Surrogate-model predictions

ML-estimated r²SCAN+rVV10 run on CuInSe2 (110) (I-42d)/AlInP2 (112) (P-4m2) [zincblende (110)] finished: work of separation = 1.52 J/m²
ML-estimated r²SCAN+rVV10 run on Cr3Si (111) (Pm-3n)/K3Sb (0001) (P6_3/mmc) (remark: this method failed a lab check: work of separation) finished: work of separation = 1.35 J/m²
ML-estimated r²SCAN+rVV10 run on Im-3m Na(111) on P63/mmc AgCoO2(0001) (remark: this method failed a lab check: work of separation) finished: work of separation = 3.02 J/m²
ML-estimated r²SCAN+rVV10 run on Pnnm Bi2O2S(021) on F-43m AlAs(111)A finished: work of separation = 1.38 J/m²
ML-estimated r²SCAN+rVV10 run on I41/amd WB(001) on P63/mmc C(0001) finished: work of separation = 0.49 J/m²
ML-estimated r²SCAN+rVV10 run on IrGe (001) (Pnma)/InN (11-20) (P6_3mc) (remark: this method failed a lab check: work of separation) finished: work of separation = 2.11 J/m²
ML-estimated r²SCAN+rVV10 run on V3Ge (100) (Pm-3n)/LiC (101) (Immm) (remark: this method failed a lab check: work of separation) finished: work of separation = 1.69 J/m²
ML-estimated r²SCAN+rVV10 run on PdCu3 (110) (Pm-3m)/TiIr3 (100) (Pm-3m) finished: work of separation = 4.52 J/m²
ML-estimated r²SCAN+rVV10 run on ScPt3 (100) (Pm-3m)/Sr3SnO (100) (Pm-3m) finished: work of separation = 2.47 J/m²
ML-estimated r²SCAN+rVV10 run on Im-3m Li(110) on Pm-3m CuAu3(111) finished: work of separation = 2.41 J/m²
ML-estimated r²SCAN+rVV10 run on Hf3Si2 (110) (P4/mbm)/NbTe2 (20-1) (C2/m) finished: work of separation = 2.61 J/m²
ML-estimated r²SCAN+rVV10 run on Ni (110) (Fm-3m)/IrF3 (0001) (R-3c) (remark: this method failed a lab check: work of separation) finished: work of separation = 2.79 J/m²